# A fitted model's guesses for possibly hypothetical materials (not calculations)

## Mo(110) contact to ML SnSe
ML-r²SCAN+rVV10 results
unrelaxed work of separation: 3.83 J/m²

## ordered Rb1.8Na1.2P [P63cm]
ML-r²SCAN+rVV10 results
energy of formation: -0.39 eV/atom

## HoCoC2 [Amm2], neutral C vacancy, C-rich
ML-DFT-r2SCAN results
defect formation energy: 1.64 eV

## Ba2Sr9Zn2Bi2Te10 [R-3], (10-11) surface
ML-r²SCAN+rVV10 results
surface energy: 0.59 J/m2

## Al–Zn–Sn–Ge–O glass (17.6 at.% Al, 11.2 at.% Zn, 6.8 at.% Sn, 4.4 at.% Ge and 60 at.% O)
ML-r²SCAN+rVV10 results
remark: a learned potential made the glass
density: 4.66 g/cm³

## GaAs/In0.0625Al0.6875Ga0.25P heterojunction grown on GaAs(001)
ML-HSE06+SOC results
remark: this method failed a lab check
electron barrier from the first layer into the second: -0.15 eV

## Cd1 Ge2 O7 Zr1 [C2], Ge monovacancy, Δμ at the growth limit of lowest defect ΔH_f
ML-r²SCAN with HSE06 band edges results
remark: further charges may be stable
formation energy with Fermi level in mid gap: 5.76 eV

## interface between In(101) and KCl(001)
ML-r²SCAN+rVV10 with HSE06 band edges results
electron barrier: 2.68 eV

## ordered Mg0.5Hg0.5GeAs2 [P1]
ML-r²SCANh results
static permittivity: 15.7

## interface between Sn(100) and diamond-structured C(111)
ML-r²SCAN+rVV10 with HSE06 band edges results
electron barrier: 3.90 eV

## Ba1 La2 O7 Sc2 [P42/mnm], K dopant on a Ba site
ML-DFT-HSE06 results
remark: further charges may be stable
transition level above valence band (+1/0): 0.33 eV

## amorphous W90Zn10 oxide
ML-r²SCAN with HSE06's shift results
remark: a learned potential made the glass; this method failed a lab check
predicted Tauc gap: 4.02 eV

## PdSi/ZnS(110) stack
ML-DFT-r2SCAN results
interface energy: 1.07 J/m²

## Ir5 Pt2 [C2/m]
ML-DFT-PBEsol results
shear modulus: 176 GPa

## Er1 Ni1 Pt2 Y2 Zn3 [P-62m]
ML-DFT-r2SCAN results
shear modulus: 30.8 GPa

## Al8 Ga3 Pt2 Ru3 [Pmmm]
ML-DFT-r2SCAN results
predicted band gap: 0.00 eV

## GaGeTe glass (atomic ratio Ga:Ge:Te = 8:35:57)
ML-r²SCAN+D3 results
remark: a learned potential made the glass
predicted gap without tail states: 0.97 eV

## Hf1 O8 P2 [P-4n2]
ML-r²SCAN+rVV10 results
hole mass: 5.1 m_e

## Ce1 Hf5 O36 Sr24 [P-3]
ML-DFT-r2SCAN results
bulk modulus: 94 GPa

## Ag4 Y1 Zn1 [C2/m]
ML-DFT-r2SCAN results
energy of formation: -0.18 eV/atom

## amorphous Cu42Zr36Sb22 oxide
ML-r²SCAN+rVV10 results
remark: a learned potential made the glass
formation energy: -2.35 eV/atom

## Na4Al3Si3O12F [P-43n], at 300 K
ML-DFT-r2SCAN results
isotopically pure lattice thermal conductivity: 4.8 W/(m K)

## tetragonal ZnGeP2(110) on fcc Cu(110), fit 4
ML-r²SCAN+rVV10 results
remark: this method failed a lab check
work of separation: 2.17 J/m²

## B1 Be6 N4 O4 P1 [Pnma], O monovacancy
ML-DD-RSH-CAM results
remark: further charges may be stable
transition level above valence band (0/-1): 6.69 eV